compound & space group & system & theory & remark & result \\
\hline
cubic ScS(100) on monoclinic GdTaO4(010), lattice match 2 & - & - & ML-r²SCAN+rVV10 & this method failed a lab check & interface separation energy 0.80 J m⁻² \\
Ca2YSbO6 & Pc, No. 7 & - & ML-r²SCAN & - & B0 140 GPa \\
HoCo3N & Pm-3m, No. 221 & - & ML-r²SCAN & - & shear elastic modulus 92 GPa \\
tetragonal NbIr(110) on orthorhombic LaLuO3(100) & - & - & ML-r²SCAN+rVV10 & this method failed a lab check & interface separation energy 2.28 J m⁻² \\
a-Sr0.44Mg0.4Si0.16O1.16 & - & - & ML-r²SCAN & a learned potential made the glass & predicted band gap including tail states 3.55 eV \\
YbZrTi6CuNi3 & Pnma, No. 62 & - & ML-r²SCAN & - & shear elastic modulus 47.4 GPa \\
BL Y2I5 & - & - & ML-r²SCAN+rVV10 & this method failed a lab check & separation work 0.198 J m⁻² \\
cubic RbF(100)/monoclinic BaBiO3(20-1) junction & - & - & ML-r²SCAN+rVV10 with HSE06 band edges & - & valence-band offset (RbF minus BaBiO3) -4.49 eV \\
film of Sc3Zr on a-SiO2 & - & - & ML-r²SCAN & a learned potential made the glass & W_sep (unrelaxed) 3.89 J m⁻² \\
Sr2InSn3 & Cm, No. 8 & - & ML-r²SCAN & - & enthalpy of formation -0.54 eV atom⁻¹ \\
Sr3Ta2Br9 & P63/mmc, No. 194 & - & ML-HSE & - & predicted energy gap 0.99 eV \\
Ga3Y on amorphous Al2O3 & - & - & ML-r²SCAN & a learned potential made the glass; this method failed a lab check & gate electrode EWF 3.62 eV \\
Na2CdGe2S6 & Cc, No. 9 & - & ML-r²SCAN & - & shear elastic modulus 11.2 GPa \\
tetragonal Mo2N(001) on trigonal SiO2(10-11), lattice match 2 & - & - & ML-r²SCAN+rVV10 & this method failed a lab check & interface separation energy 2.41 J m⁻² \\
MgScVS4 & Imma, No. 74 & - & ML-r²SCAN and PBEsol+U & - & εs 15.4 \\
Dy2Pt3Si6 & Cmmm, No. 65 & (221) surface plane & ML-r²SCAN & - & work function 4.25 eV \\